Estimated by a model fitted to DFT

Task: estimate the ML-predicted HSE06 result for As substituting for Zn directly beside the Fe interstitial in zinc-blende ZnSe (remark: shallow levels aren't counted).
Answer: 0/-1 charge-state transition energy above the VBM 2.02 eV